ML estimates for possibly hypothetical materials (not simulated directly)

At the ML-r2SCAN+rVV10 level, ML PtS2/NiAl(110) shows a rigid work of separation of 1.35 J/m2.